Machine-learning estimates, not calculations

With ML-r2SCAN, we obtain for the -4 state of vacancy-assisted Cd on Al sites (with V_Al) in zinc-blende AlAs a hopping barrier for long-range diffusion of 1.9 eV.

With ML-estimated HSE06, we obtain for gallium replacing a germanium atom beside carbon replacing a silicon atom in zinc-blende SiGe in F-43m (an ordered alloy) a fixed-charge binding energy (q = -1) of 0.24 eV.

With estimated HSE06, we obtain for an extra, interstitial Cl atom beside a W atom occupying an In site in bixbyite In2O3 a neutral-state association energy of -0.29 eV.

Calculations on vacancy-mediated Ag diffusion in GaP in F-43m (zinc-blende, on Ga's site, paired with a vacancy of Ga, charge -5) with ML-HSE06 yield an energy barrier for diffusion (excluding formation) of 2.07 eV.

With ML-estimated HSE06, we obtain for the Si_Be-Cu_i pair in α-BeO a binding energy for Si_Be(0) + Cu_i(0) → Si_Be–Cu_i(0) of 1.96 eV.

With ML-HSE06, we obtain for F on Se's site next to Li on W's site in 2H-WSe2 a neutral binding energy of 2.6 eV.

Calculations on a nearest-neighbor pair of a H atom at an interstitial site and Se substituting for O in periclase (MgO) with surrogate HSE06 (remark: shallow levels aren't counted) yield a +1/-1 level, VBM-referenced of 4.94 eV.

With surrogate r2SCAN, we obtain for vacancy-assisted diffusion of substitutional vanadium on Ir sites in fcc Ir a migration barrier of 2.29 eV.